# Approximate values from a learned model for known or invented materials (not first-principles results)

[ML-r2SCAN+rVV10 shifted to the HSE06 gap] SbPoCl (#156): onset of direct absorption at 10 per μm = 1.90 eV
[ML-r2SCAN+rVV10] MgBeSnSe4 (#82), 300 K: heat capacity weighted anharmonic linewidth percent of frequency = 0.87
[ML-r2SCAN meta-GGA] Sn4Pb2O3 (#29): absorption of a small sphere in water (700 to 1350 nm) = 3.97 μm²/μm³
[ML-r2SCAN meta-GGA] Gd3ZnCo8Hg5 (#75): log moment slope with log volume = 0.29